Values estimated by a neural network for materials that may not exist (not calculations):

ScCu4PbS9 [C2/m] by ML-r²SCAN → B/G 2.4
GeNbO6SrZr [Cm, No. 8] by ML-r²SCAN → B/G 2.1
Ti4Rh3 [P21/m] by ML-r²SCAN → B/G 3.2
Y2Hf6In3Fe5 [Cm] by ML-r²SCAN → B/G 1.9
HfIn6Pt [C2/m, No. 12] by ML-r²SCAN → B/G 2.5
Cu2PrZr2 [I4/mmm, No. 139] by ML-r²SCAN → B/G 2.7
P2Sc3 [P-3m1, No. 164] by ML-r2SCAN+rVV10 → B/G 1.7
MgAgAuGa [F-43m] by ML-r²SCAN → B/G 4.7
AuCr2Cu18Pt3 [I-43m, No. 217] by ML-r²SCAN → B/G 2.8
TlHTaO3 [P21/c] by ML-r²SCAN → B/G 1.8
Ca2GaO5Y [P21/c, No. 14] by ML-r²SCAN → B/G 2.0
CuPdSi2O6 [Pmma] by ML-r2SCAN+U → B/G 1.9
InPd2PmSc4 [R-3m, No. 166] by ML-r²SCAN → B/G 3.0
In2Mg2Ni3 [R3m, No. 160] by ML-r²SCAN → B/G 2.1
Cu2Sc7Te2 [Imm2, No. 44] by ML-r²SCAN → B/G 1.8
Cu5Mg [P-62m, No. 189] by ML-r²SCAN → B/G 2.8
C2H5IN6PbS [P21/c, No. 14] by ML-r2SCAN+rVV10 → B/G 2.6
CsFeO11P3Y [Pnma, No. 62] by ML-r2SCAN+U → B/G 1.8
Ba2Y2In3 [R-3m] by ML-r²SCAN → B/G 2.2
MnNiRh6 [P4/mmm, No. 123] by ML-r²SCAN → B/G 1.9
C19H24P4O2 [P2, No. 3] by ML-r2SCAN+rVV10 → B/G 2.3
Ba3InMn2O8 [Amm2, No. 38] by ML-r2SCAN+U → B/G 1.9
Sc2SeSn [P4/mmm, No. 123] by ML-r²SCAN → B/G 1.9
GeYZr2 [Cmcm, No. 63] by ML-r²SCAN → B/G 1.7
BiGe8In4Sb3 [P-4, No. 81] by ML-r2SCAN+rVV10 → B/G 1.9
Al3La2Pt [R-3m, No. 166] by ML-r²SCAN → B/G 2.0
Sc2HfCu4Si4 [Immm] by ML-r²SCAN → B/G 1.5
As3Pu [Pnma, No. 62] by ML-r²SCAN → B/G 1.5
C8H17BrLu2 [P21, No. 4] by ML-r2SCAN+rVV10 → B/G 1.9
Np(As2S6)2 [I41/a] by ML-r²SCAN → B/G 2.8
La3MgSb5 [P63/mcm] by ML-r²SCAN → B/G 2.2
CrGaMo2 [Ama2, No. 40] by ML-r²SCAN → B/G 1.6